Estimates, from a fitted model

# ML-estimated lattice parameter a [Å]; ML-estimated volume per atom [Å³/atom]; ML-estimated Debye temperature [kelvins]; ML-estimated melting temperature T_m [K]
Cs1 Pr1 Se2 (space group #166), 4.399 34.5 196 1700
Al0.98Co0.02B2 (space group #191), 3.122 8.56 883 1800
K2 Mn1 Sn1 Te4 (space group #121), 8.65 33.8 145 980
Cs3B12H12Br (space group R-3m), 10.39 13.55 281 930
In2 Pd1 Rh1 (space group #123), 3.532 16.62 248 1600
C2 Ir5 Mg2 Si1 (space group #127), 7.86 12.65 303 1800
O15 P4 Sr5 (space group #165), 6.42 13.38 449 1800
DyRu3N (space group Pm-3m), 3.998 13.97 390 2000
Br1 K3 Mo1 O4 (space group #129), 7.51 21.3 229 1000
P6 Pd7 Te4 (space group #229), 6.74 18.68 212 1000
As12 Ho1 Ru4 (space group #204), 8.39 17.92 355 1500
Ce3 Te3 Ti2 (space group #193), 5.531 27.4 191 1900
Y1.94B0.06BiO2 (space group #139), 3.912 19.71 245 1800
Ba2ScSb0.2P0.8O6 (space group #225), 8.51 12.99 535 2100
Cs1 Dy1 Se2 (space group #166), 4.237 32.0 203 1700
Fe1.05Mn0.01Si0.96H6S0.3O5.7 (space group #86), 8.83 8.63 506 720
NASICON Na4Hf2Si3O12, 9.09 12.59 501 1900
La1.4Ba0.6NiO4 (space group #139), 4.185 13.78 358 2100
Hf2 O7 Yb2 (space group #227), 9.55 12.51 447 2600
Ni1.98V0.8924Nb0.0776Al1.05 (space group #225), 6.086 12.34 348 1700
Er2 O5 S2 Ti2 (space group #139), 3.758 14.64 402 2000
Sr3Ta6Ge4O26 (space group P-62m), 8.21 13.82 403 1800
Co1 Gd1 Sn1 (space group #129), 5.924 20.7 274 1600
La2Zr0.73Hf1.27O7 (space group Fd-3m), 11.07 14.23 469 2600